Estimated by a model fitted to DFT

With estimated r2SCAN, we obtain for diffusion of interstitial Nb in corundum Al₂O₃ (space group R-3c) (5+ charge state) a migration barrier of 4.58 eV.
With ML-predicted HSE06, we obtain for diffusion of interstitial Te in β-Ga₂O₃ (space group C2/m) (6+ charge state) a migration barrier of 2.43 eV.